Surrogate-model predictions

Q: What does ML-estimated r²SCAN+rVV10 give for a cubic CoSi₂(111)/bcc Cr(111) stack?
A: The work of separation is 4.1 J/m².

Task: estimate the ML-estimated r²SCAN+rVV10 result for a MgCu2-type HfMo₂(110)/cubic CdTe(110) stack (remark: this method failed a lab check: work of separation).
Answer: work of separation 2.2 J/m²

Q: What does ML-estimated r²SCAN+rVV10 give for a hexagonal close-packed Lu(101̄1)/tetragonal TiSb₂(101) stack?
A: The work of separation is 2.6 J/m².

Q: What does ML-estimated r²SCAN+rVV10 give for a cubic Pd₃Sn(111)/hexagonal Pt₂Ge(112̄1) stack?
A: The work of separation is 2.8 J/m².